ML-r2SCAN+rVV10 predicts that B2TeSe2 (R-3m) has an estimated energy gap of 0.0 eV.
an ML model of a learned potential predicts that Sr-Si-La-Ti-O glass (cation ratio Sr:Si:La:Ti = 37:38:15:10) has a density (d) of 4.0 g cm⁻³.
ML-r2SCAN gives trigonal tungsten chromium cobalt silicide W4CrCo6Si (#164) a shear modulus of 165 GPa.
ML-r2SCAN+rVV10 gives a (1-12)-oriented triclinic S4I2O15 surface (#1) an ionization energy of 8.4 eV.